Within ML-r2SCAN and r2SCAN+rVV10, Li$_{8}$MoPb$_{16}$O$_{23}$ [Pmm2] is found to have an ε$_{s}$ of 18.7.